These calculated values have been blurred a little, so none is exact.

Here the metastable transition level above valence band (0/-1) for the Mg_{Hf}–Ti_{Hf} center in o-hafnium oxide (Pca2_1, #29) (remark: the host may rearrange around Mg_Hf–Ti_Hf(0)) is given by approximate HSE06 as about 2.06 eV.
The approximate HSE06 metastable transition level above valence band (+2/+1) for the Sc_{Si}–Si_{C} center in 4H-silicon carbide is about 0.53 eV.
The approximate r2SCAN value of the metastable transition level above valence band (-1/-2) for Si vacancy in HfSiO4 (I41/amd) (remark: v_Si can rearrange into a lower defect) is about 2.48 eV.
In the case of the N_{O}–Va_{O} center in anatase (titanium dioxide) (remark: a level of N_O–v_O may be missing), the metastable transition level above valence band (+5/+4) from approximate r2SCAN is 0.8 eV.
The predicted metastable transition level above valence band (0/-1) for a vacancy of O next to interstitial H in HfSiO4 (I41/amd), using approximate r2SCAN, is 4.41 eV.
This section concerns the Al_{Zr}–C_{O} center in monoclinic zirconia (P2_1/c, #14), whose metastable transition level above valence band (-1/-2) in approximate r2SCAN is 2.8 eV.
Turning to the Sn_{In}–Va_{Zn} center in IGZO (P2/m, #10, alloy in an ordered configuration) (remark: the host may rearrange around Sn_In–v_Zn(+1); Sn_In–v_Zn can rearrange into a lower defect), the approximate PBE0 metastable transition level above valence band (+1/0) amounts to 1.54 eV.
For the metastable transition level above valence band (+3/+2) of the C_{O}–N_{O} center in o-hafnium oxide (Pca2_1, #29), approximate HSE06 yields 2.92 eV.
With the approximate r2SCAN functional, the metastable transition level above valence band (+3/+2) for the S_{O}–Si_{Hf} center in m-hafnium oxide (remark: a level of S_O–Si_Hf may be missing) works out to 0.4 eV.
In this work, the metastable transition level above valence band (0/-1) for Ta on Sn's site next to a vacancy of Sn in rutile SnO2 (P42/mnm) (remark: the host may rearrange around Ta_Sn–v_Sn(0); Ta_Sn–v_Sn can rearrange into a lower defect) at the approximate r2SCAN level is 0.71 eV.
The approximate HSE06 number for the metastable transition level above valence band (0/-1) of the O_{P}–O_{P} center in 3C-gallium phosphide (remark: the host may rearrange around O_P–O_P(0)) is about 1.93 eV.
